Machine-learning estimates, not calculations

ML-r2SCAN+rVV10 predicts that R-3m RbNdO2 (10-14) grown on P-3m1 CaCd2As2 (10-11) has a W_sep of 0.59 J m⁻².
ML-r2SCAN+rVV10 gives C2/m Sc2Si2O7(010) on P63/mmc LiO(10-10) a W_sep of 1.07 J m⁻².
ML-r2SCAN+rVV10 gives Fm-3m NbN (100) grown on I41/amd WB (112) a W_sep of 3.34 J m⁻².
ML-r2SCAN+rVV10 predicts that Fm-3m Pd(100) on Pbcn FeAl3Si2(001) has a W_sep of 4.9 J m⁻².
ML-r2SCAN+rVV10 gives Pd (111) deposited on MgB-terminated MgB2 (10−14) (remark: this method has passed no lab check, and failed one on pairs that react) a W_sep of 3.62 J m⁻².
ML-r2SCAN+rVV10 gives P6/mmm NdGa2 (0001) grown on Fm-3m NbN (100) a W_sep of 1.97 J m⁻².
ML-r2SCAN+rVV10 gives Pm-3m TmIn3 (100) grown on Cmcm CaPtO3 (001) (remark: this method failed a lab check: work of separation) a W_sep of 3.09 J m⁻².
ML-r2SCAN+rVV10 gives Cd (0001) deposited on Al2SiO5 (001) (remark: this method failed a lab check: a work of adhesion's change between two substrates) a W_sep of 0.52 J m⁻².